Estimated by a model fitted to DFT

Formula & Space group & System & Theory & Remark & Transition level above valence band (+2/+1) [eV] \\
\hline
α-Al2O3 & R-3c & Mg on Al's site next to interstitial Fe & estimated HSE & shallow levels aren't counted & 2.06 \\